# A fitted model's guesses (not simulated directly)

According to ML-HSE06, a titanium-on-tungsten antisite in WSnTiO$_{7}$ [#8] (remark: further charges may be stable) has an acceptor ionization energy (0/−) of 0.98 eV.
According to ML-r²SCAN+rVV10, amorphous Si–Se–S (8 at.% Si, 41 at.% Se and 51 at.% S) (remark: a learned potential made the glass) has a dens. of 2.90 g cm⁻³.
According to ML-r2SCAN, Au$_{4}$Pd$_{3}$Ge [#139] has a plasma frequency of 5.01 eV.
At the ML-r2SCAN level, a (001) slab of Be$_{7}$Co$_{4}$Ti$_{3}$Si [#71] shows a γ$_{surf}$ of 2.38 J m⁻².
According to ML-r²SCAN with HSE06 band edges, ruthenium replacing calcium in Ca$_{2}$SiO$_{4}$ (C2S) [#139] (remark: further charges may be stable) has an acceptor ionization energy (0/−) of 4.18 eV.
At the ML-r2SCAN level, NiBiClO$_{6}$ [#163] shows a m$_{h}$* of 1.22 m_e.
According to ML-r²SCAN+U+rVV10, the (-111) surface of La2CuO4 [P-1] has a γ$_{surf}$ of 1.04 J m⁻².
At the ML-r²SCAN+rVV10 level, P63/mmc C(0001) on Pm-3m Ca3BiN(100) (remark: this method failed a lab check) shows a W$_{sep}$ of 0.50 J m⁻².
At the ML-r²SCAN+rVV10 level, Li2GaC3 [P-3m1] shows a bulk modulus B of 85 GPa.
At the ML-r2SCAN level, a (110) slab of Cu$_{7}$YO$_{12}$ [#204] (from the bulk band edges) shows an ionization potential (IP) of 6.57 eV.
According to ML-BEEF-vdW, on RPBE's structures, a (001) slab of Sn$_{5}$S$_{2}$ [#15] has an E$_{ads}$(H) from BEEF-vdW of 0.40 eV.
At the ML-r²SCAN+U level, Zn$_{4}$Rb$_{6}$K$_{3}$Cs$_{3}$O$_{10}$ [#8] shows an elastic shear modulus of 11.9 GPa.
According to ML-r²SCAN+rVV10, a film of rhombohedral RbHoS$_{2}$(10$\bar{1}$4) on hexagonal Ru(0001), lattice match 3 (remark: this method failed a lab check) has a W$_{sep}$ of 1.57 J m⁻².
According to ML-r2SCAN, amorphous silicon lanthanum strontium oxide (La/(Si+La+Sr) = 0.38, Sr/(Si+La+Sr) = 0.04) (remark: a learned potential made the glass) has a formation energy of -3.28 eV per atom.
At the ML-r2SCAN level, a neutral oxygen vacancy defect in Zn$_{2}$TiO$_{4}$ (dizinc titanate) [#74] (oxygen chemical potential at its upper limit) shows a ΔE$_{f}$ of 4.47 eV.
According to ML-r²SCAN+rVV10, InTlCl$_{2}$ [#123] has an E$_{f}$ of -1.05 eV per atom.